Q: What does ML-DFT-r2SCAN give for a Mg2Cu contact on c-BN(001)?
A: The specific interfacial energy is 3.64 J m-2.

Q: What does ML-DFT-r2SCAN give for a VB2 contact on InAs(001)?
A: The specific interfacial energy is 1.80 J m-2.